A fitted model's guesses for known or invented materials (not simulated directly):

compound & space group & functional & shear modulus [GPa] \\
\hline
Sr4GaTaO8 & P-4m2 & ML-r2SCAN+rVV10 & 69 \\